A fitted model's guesses for real and hypothetical materials (not simulated directly).

Ga2NIn2 [C2/m] was studied in ML-r2SCAN, where its Young's modulus equals 52 GPa. Within ML-r²SCAN+rVV10, SnPSe [P4/nmm] is found to have a Young's modulus of 51 GPa. Within ML-r2SCAN, the magnesium calcium oxide MgCa4O5 [P3m1] is found to have a Young's modulus of 148 GPa. the lithium indium silver sulfide Li3In10Ag2S20 [Pmm2] was studied in ML-r2SCAN, where its Young's modulus equals 57 GPa.